# Surrogate-model predictions for known or invented materials (not simulated directly)

* magnesium selenide (MgSe) in P6_3/mmc, no. 194: ML-r²SCAN+rVV10 shifted to the HSE06 gap refractive index at 589 nm (across c) 2.52
* Sr2ThPtO6 in I4/m, no. 87: ML-r²SCAN+U shifted to the HSE06 gap refractive index at 589 nm (across c) 2.19
* KTl2Al3F12 in R-3m, no. 166: ML-r²SCAN shifted to the HSE06 gap+SOC refractive index at 589 nm (across c) 1.56
* SrMg3GeN4 in I41/a: ML-r²SCAN shifted to the HSE06 gap refractive index at 589 nm (across c) 2.27
* LaAgSbF in P31m, no. 157: ML-r²SCAN shifted to the HSE06 gap refractive index at 589 nm (across c) 4.49
* TmScO3 in P6_3/mmc, no. 194: ML-r²SCAN shifted to the HSE06 gap refractive index at 589 nm (across c) 1.97
* langasite-type La3Ga5HfO14: ML-r²SCAN shifted to the HSE06 gap refractive index at 589 nm (across c) 1.92
* Ra2HfSe4 in I4/mmm, no. 139: ML-r²SCAN+rVV10 shifted to the HSE06 gap refractive index at 589 nm (across c) 2.99
* Sr2LaNbO6 in I4/m, no. 87: ML-r²SCAN shifted to the HSE06 gap refractive index at 589 nm (across c) 2.07
* Na2CsGdBr6 in R3, no. 146: ML-r²SCAN+rVV10 shifted to the HSE06 gap refractive index at 589 nm (across c) 1.69
* LaCdPS in R-3m, no. 166: ML-r²SCAN shifted to the HSE06 gap refractive index at 589 nm (across c) 3.26
* In2CF2 in R-3m, no. 166: ML-r²SCAN+rVV10 shifted to the HSE06 gap refractive index at 589 nm (across c) 2.71
* KPdIO6 in P312: ML-r²SCAN shifted to the HSE06 gap refractive index at 589 nm (across c) 2.26
* Mg2CdP2 in P3m1, no. 156: ML-r²SCAN shifted to the HSE06 gap refractive index at 589 nm (across c) 3.44
* K2PoF6 in P-3m1, no. 164: ML-r²SCAN shifted to the HSE06 gap refractive index at 589 nm (across c) 1.62
* K3EuBr6 in R3, no. 146: ML-r²SCAN+rVV10 shifted to the HSE06 gap refractive index at 589 nm (across c) 1.64
* La5AgSe8 in I-4: ML-r²SCAN+rVV10 shifted to the HSE06 gap refractive index at 589 nm (across c) 3.20
* CeOCl3 in P42/mnm: ML-r²SCAN+rVV10 shifted to the HSE06 gap refractive index at 589 nm (across c) 2.30
* ZnI2 in P-3m1: ML-r²SCAN+U+rVV10 shifted to the HSE06 gap refractive index at 589 nm (across c) 2.43
* barium iodide (BaI2) in P-3m1, no. 164: ML-r²SCAN shifted to the HSE06 gap+SOC refractive index at 589 nm (across c) 1.96
* Al2H3F3 in R32, no. 155: ML-r²SCAN shifted to the HSE06 gap refractive index at 589 nm (across c) 1.57
* K3OI in P6_3/mmc, no. 194: ML-r²SCAN+rVV10 shifted to the HSE06 gap refractive index at 589 nm (across c) 1.77
* Fr14Rb7GeBr25 in P-3m1, no. 164: ML-r²SCAN+rVV10 shifted to the HSE06 gap refractive index at 589 nm (across c) 1.70
* CoFeTeO6 in P42nm: ML-r²SCAN+U shifted to the HSE06 gap refractive index at 589 nm (across c) 2.33